Learned estimates of DFT results for materials that may not exist (not calculations)

Q: What does ML-PBE0 give for RaSr(O₂)₂ [No. 2]?
A: The atomic volume is 16.9 A^3/atom.

Task: estimate the ML-r²SCAN result for Rb₃Mo₄Rh₈ [No. 176].
Answer: maximum Drude plasma frequency 3.61 eV

Task: estimate the ML-r2SCAN+rVV10 result for Mo(110)/C-ended W₂C(110) (ζ-Fe2N structure) (remark: this method failed a lab check).
Answer: work of adhesion (capped at twice the metal surface energy) 4.44 J m⁻²

Task: estimate the ML-r2SCANh, of the electrons alone, at long wavelengths result for Ga8CoB7S24 [P-4m2].
Answer: index of refraction (n) 2.52